Estimated by a model fitted to DFT

1. alpha-quartz SiO2, P on the Si site paired with substitutional Sb on the Si sublattice: ML-HSE06 binding energy (positive if they attract) (Fermi level at mid-gap) 0.18 eV
2. silicon, F at an interstitial site and one Cl atom in an interstitial position on neighbouring sites: ML-HSE06 binding energy of the pair in charge state +2 0.17 eV
3. monoclinic Ga2O3, Cr interstitial paired with a H_i interstitial: ML-estimated HSE06 binding energy associated with Cr_i(+1) + H_i(+1) → Cr_i–H_i(+2) -0.23 eV
4. 2H-MoS2 [P63/mmc], single Sn atom replacing Mo and the Nb-on-Mo substitution on neighbouring sites: estimated HSE06 binding energy (positive if they attract) (Nb_Mo(-1) + Sn_Mo(-1) → Nb_Mo–Sn_Mo(-2)) -0.45 eV
5. 4H-SiC, Cl_C-Be_i complex: ML-predicted HSE06 binding energy (positive if they attract) (between neutral defects) 1.28 eV
6. m-HfO2, nearest-neighbour pair of an interstitial Mn atom and In substituting for Hf: estimated HSE06 binding energy (positive if they attract) (between neutral defects) 3.38 eV
7. diamond (carbon), carbon vacancy paired with vanadium at an interstitial site: surrogate HSE association energy (positive means attraction) for neutral defects 9.03 eV
8. Si2N2O [Cmc21], 1NN complex of one In atom in place of a host Si atom with La substituting for Si: surrogate HSE06 binding energy (positive if they attract) (In_Si(-1) + La_Si(0) → In_Si–La_Si(-1)) 0.31 eV
9. beta-Si3N4, first-neighbour pair formed by the P_N substitutional defect and C at a site normally held by N: ML-predicted HSE06 neutral binding energy 0.4 eV
10. alpha-Al2O3 [R-3c], Si on Al's site next to interstitial Cu: ML-estimated HSE06 neutral-state association energy 3.42 eV
11. sphalerite (ZnS), C_Zn-Sc_Zn pair: surrogate HSE06 binding energy, neutral complex from neutral partners 1.21 eV
12. rock-salt MgO, complex of C on the O site and Y substituting for Mg: estimated HSE06 binding energy for C_O(0) + Y_Mg(+1) → C_O–Y_Mg(+1) 0.19 eV
13. monoclinic ZrO2 [P21/c], Te_O substitutional defect paired with interstitial C at nearest-neighbour distance: surrogate HSE06 defect-pair binding energy for Te_O(+4) + C_i(+4) → Te_O–C_i(+8) -2.1 eV
14. litharge-type SnO, N at a site normally held by O immediately neighbouring Sc substituting for Sn: ML-predicted HSE06 pair binding energy (N_O(-1) + Sc_Sn(+1) → N_O–Sc_Sn(0)) 0.41 eV
15. wurtzite GaN, C on Ga's site next to interstitial C: estimated HSE06 equilibrium binding energy at the conduction band's bottom 3.44 eV
16. HfZrO4 [Pc], Na on Zr's site next to Ta on Hf's site, an ordered alloy: ML-predicted HSE06 pair binding energy at total charge +1 0.27 eV
17. rutile (TiO2), As on Ti's site next to Cl on O's site: ML-predicted HSE06 complex binding energy for total charge 0 0.29 eV
18. Cu2O [Pn-3m], nearest-neighbour configuration of the F_i defect and Cl occupying one O site: ML-predicted HSE06 energy lowering upon pairing, Cl_O(-1) + F_i(-1) → Cl_O–F_i(-2) -0.04 eV
19. tetragonal SrTiO3, interstitial K as a nearest neighbour of Fe on the Ti sublattice: ML-HSE06 binding energy of the +2 complex 0.06 eV
20. bixbyite Y2O3, one B atom in place of a host Y atom in the first coordination shell of Mo at a site normally held by Y: surrogate HSE06 binding energy at E_F = mid-gap 0.77 eV
21. wurtzite ZnO, Sb_Zn substitutional defect next to the Y_Zn substitutional defect: estimated HSE06 fixed-charge binding energy for Sb_Zn(+1) + Y_Zn(+1) → Sb_Zn–Y_Zn(+2) -0.31 eV
22. zinc-blende SiGe [F-43m], nearest-neighbour configuration of a single W atom replacing Ge and a single Bi atom replacing Si, an ordered alloy: estimated HSE06 binding energy, neutral complex from neutral partners 0.9 eV
23. zinc-blende GaSb, N atom at an interstitial site beside substitutional P on the Sb sublattice: surrogate HSE06 binding energy of the complex formed via P_Sb(0) + N_i(+1) → P_Sb–N_i(+1) 0.65 eV
24. InGaZnO4 [P2/m], 1NN complex of one B atom in place of a host In atom with one F atom in an interstitial position, an ordered alloy: ML-HSE06 binding energy associated with B_In(0) + F_i(-1) → B_In–F_i(-1) 0.4 eV